{"compound": "BaCuTe3Y", "space_group": "Cmcm", "system": "H interstitial defect", "method": "ML-r2SCAN+rVV10 with HSE06 band edges", "remark": "further charges may be stable", "(+/0) defect level above the top of the valence band [eV]": 0.59}
{"compound": "Ho2Zr3ZnSe6S4", "space_group": "P-4", "system": "S on Zn's site", "method": "ML-DD-RSH-CAM", "remark": "further charges may be stable; 4f levels left out", "(+/0) defect level above the top of the valence band [eV]": 0.47}
{"compound": "GaAl2Te3", "space_group": "C2/m", "system": "Te on Ga's site", "method": "ML-r2SCAN with HSE06 band edges", "remark": "further charges may be stable", "(+/0) defect level above the top of the valence band [eV]": 0.69}
{"compound": "C11H11ClN2O", "space_group": "P21", "system": "H vacancy", "method": "ML-HSE06", "remark": "further charges may be stable", "(+/0) defect level above the top of the valence band [eV]": 1.11}
{"compound": "ordered Ba0.2Ca0.8O", "space_group": "C2/m", "system": "Cl-for-O substitution", "method": "ML-r2SCAN with HSE06 band edges", "remark": "further charges may be stable", "(+/0) defect level above the top of the valence band [eV]": 4.52}
{"compound": "BeGa2Te2", "space_group": "I41/amd", "system": "Te interstitial", "method": "ML-HSE06", "remark": "further charges may be stable", "(+/0) defect level above the top of the valence band [eV]": 0.11}
{"compound": "OZn", "space_group": "F-43m", "system": "vanadium-for-Zn substitution", "method": "ML-HSE06", "remark": "further charges may be stable", "(+/0) defect level above the top of the valence band [eV]": 2.42}
{"compound": "La2O9Se2", "space_group": "P31m", "system": "Se interstitial", "method": "ML-r2SCAN with HSE06 band edges", "remark": "further charges may be stable", "(+/0) defect level above the top of the valence band [eV]": 2.86}
{"compound": "FrHoTe2", "space_group": "R-3m", "system": "Fr interstitial", "method": "ML-r2SCAN+rVV10 with HSE06 band edges", "remark": "further charges may be stable; 4f levels left out", "(+/0) defect level above the top of the valence band [eV]": 1.81}
{"compound": "Ag3NO3Se", "space_group": "R3c", "system": "C-for-N substitution", "method": "ML-HSE06", "remark": "further charges may be stable", "(+/0) defect level above the top of the valence band [eV]": 0.40}
{"compound": "O4VY", "space_group": "I41/a", "system": "Zr-for-Y substitution", "method": "ML-HSE06", "remark": "further charges may be stable", "(+/0) defect level above the top of the valence band [eV]": 3.24}
{"compound": "SiSe2", "space_group": "I-42d", "system": "Se on Si's site", "method": "ML-DD-RSH-CAM", "remark": "further charges may be stable", "(+/0) defect level above the top of the valence band [eV]": 1.01}